Properties predicted by machine learning for materials that may not exist (not simulated directly).

[ML-DFT-r2SCAN] Mn3 Mo2 N8 Nb1 Ti13 [P4/mmm]: v_m = 5.11 km/s
[ML-DFT-r2SCAN] Al3 Ca2 Ge1 [Pna21]: v_t = 3.58 km/s
[ML-r2SCAN+rVV10] Cl19 Li1 V6 [Pmma]: electron density-of-states effective mass = 8.1 m0
[ML-r2SCAN+U] EuHf10Ni5O28 [C2/c]: net spin moment = 0.186 μB/atom
[ML-DFT-r2SCAN] Al2 Ni2 Rh10 Si6 Sn1 [Cmmm]: wavelength of the dip in R(λ) = 538 nm
[ML-r2SCAN shifted to the HSE06 gap] Hf1 La2 N2 Se2 [I4/mmm]: direct-transition absorption onset at α = 1 × 10⁴ cm⁻¹ = 1.75 eV
[ML-DFT-r2SCAN] Ga1 Pd7 Sn2 [I4/mmm]: α_s (opaque sample) = 35.0 %
[ML-HSEsol] As1 Na4 S4 Sr3 [Imm2]: volume = 24.0 Å³/atom
[ML-DFT-r2SCAN] Ti5OZn4 [P4/mmm]: smallest principal value of unscreened ħω_p = 1.63 eV
[ML-DFT-r2SCAN] Fe2CoZnN [P4/mmm]: resistivity × MFP along the best axis = 13.2 ×10⁻¹⁶ Ω m²
[ML-DFT-HSE06] Ga1 Ir1 Nb2 S12 [I41/a]: predicted minimum direct band gap with spin-orbit coupling = 1.71 eV
[ML-DFT-r2SCAN] Ge2 Nb1 O8 Sc1 [I-4m2]: (e_31,f²/ε)_max = 3.73 GPa